Estimates, from a fitted model

For each compound: ML-estimated band gap [eV]; ML-estimated bulk modulus [GPa]; ML-estimated mean atomic volume [Å³]
Cs2F4Zn = 7.5 29 20
CsGeSe5Ta = 1.4 21 30
Cs2Hg3S8Sn2 = 2.6 20 29
YTl9Te6 = 0.50 28 32
Pnma HoFe0.83Cr0.17O3 = 2.0 180 11.3
GeO5RbV = 2.6 63 15.1
B3KNi4O9 = 3.4 110 10.4
MoRe0.005S1.995 = 1.8 54 17.7
OSbSe2Yb = 0.74 67 22
ErS6Y3 = 2.3 76 23
Ce1.9La0.1Sn2S7 = 1.5 57 23
Al2SnB2Cl0.1O6F1.9 = 5.1 67 14.1
Ca0.97Sr0.03Se = 4.1 52 26
BiNbO6Zn2 = 2.8 100 12.9
Dy2.82Nd0.18Al0.5SiS7 = 2.6 74 21
ZrBi2Te2Se2Cl14 = 2.2 16 29
Fdd2 MgS4SnSr = 2.7 40 25
Bi3ClRh2Se7 = 0.53 48 24
Bi2As3O9 = 3.5 59 14.1
Bi2Te0.47S2.53 = 0.45 39 27
Mn3N3SbSeZr2 = 0.57 100 15.1
B0.999C0.001 = 2.1 220 7.6
Al2EuTe4 = 1.9 27 33
PbTe0.98I0.02 = 0.32 41 33
SrLiF3 = 11.0 79 11.7
AsCdS3Tl = 2.2 27 25
K2Sb2Si = 1.2 19 35
Zn0.76Cd0.24O = 2.7 130 12.9
Ga3O7Sb = 4.4 180 10.9
CdO5Te2 = 3.6 47 15.7
Si0.85F0.15 = 1.1 80 18.2
Sm4S0.3Se2.7O4 = 1.9 90 19.0